Properties predicted by machine learning (not simulated directly)

When a-Si0.65Mg0.26Ta0.06Al0.03O1.755 is calculated with ML-HSE06 (remark: a learned potential made the glass), the estimated band gap including tail states is 5.4 eV.

When ordered InRhSe1.5S1.5 [#141] is calculated with ML-r²SCAN, the r2SCAN high-frequency relative permittivity is 11.

We ran ML-r²SCAN on ordered Mg2Zn2Al1.5Ga1.5 [#6] and found that its estimated bandgap energy is 0.0 eV.

When Ba1 Mg2 S4 Zn1 [#63] is calculated with ML-r²SCAN, the electron effective mass is 0.5 m0.

We ran ML-r2SCAN+rVV10 on C8H12MnN2O4S [#26] (remark: without LO-TO splitting) and found that its highest phonon wavenumber at q = 0 (without LO–TO splitting) is 3468 cm^-1.

We ran ML-r²SCAN on Au1 O3 Sr2 [#71] and found that its plasma frequency is 3.2 eV.

When cubic SnTe(110)/cubic Ge(100) is calculated with ML-r2SCAN+rVV10 with HSE06 band edges, the E_v(film) - E_v(substrate) is 0.0 eV.

We ran ML-r2SCAN and r2SCAN+rVV10 on Cd1 Pr1 Rb1 Te3 [#63] and found that its high-frequency dielectric constant is 6.3.